Estimates, from a fitted model

Table. ML-estimated mean atomic volume [Å³/atom].
Tm0.864Lu0.096Te is 28
LaAs2H2CO6 is 13.1
CuF4 is 12.1
In2.2Al1.8Sb3As is 30
K3ErIn2Te6 is 35
K0.94Na0.06AlSiO4 is 14.4
PbCuF4 [#140] is 14.1
LaAl3Cl12 is 29
GdPd2Si is 17.6
CaYb4FePd is 29
SbH7C5O2Cl4 is 14.7
NaGa(MoO4)2 is 14.3
C10H8Cl2F2N2Cs is 13.2
CsBaAsSe4 is 34
AlH4N4O3 is 9.3
Sr2ZnAsP is 26